triclinic Bi2SiTeO8 (P-1, triclinic); ML-r2SCAN (remark: without LO-TO splitting); highest phonon wavenumber at q = 0 (without LO–TO splitting): 845 cm-1
trigonal Be18B7P3N12O18 (P3, trigonal); ML-r2SCAN (remark: without LO-TO splitting); highest phonon wavenumber at q = 0 (without LO–TO splitting): 1388 cm-1
SrLaAlSiO6 (F-43m); ML-r2SCAN (remark: without LO-TO splitting); highest phonon wavenumber at q = 0 (without LO–TO splitting): 808 cm-1
Li11ZrAs5 (P31m); ML-r2SCAN (remark: without LO-TO splitting); highest phonon wavenumber at q = 0 (without LO–TO splitting): 453 cm-1
hexagonal Ca5P3O12Br (P6_3/m, hexagonal); ML-r2SCAN (remark: without LO-TO splitting); highest phonon wavenumber at q = 0 (without LO–TO splitting): 1132 cm-1
monoclinic Ag3Fe7Al12Ta2Tm3 (Pm, monoclinic); ML-r2SCAN (remark: without LO-TO splitting); highest phonon wavenumber at q = 0 (without LO–TO splitting): 406 cm-1
monoclinic ZnTi4MgSrBaN8 (P2_1, monoclinic); ML-r2SCAN (remark: without LO-TO splitting); highest phonon wavenumber at q = 0 (without LO–TO splitting): 828 cm-1
Al3GaP4 (P-43m); ML-r2SCAN (remark: without LO-TO splitting); highest phonon wavenumber at q = 0 (without LO–TO splitting): 444 cm-1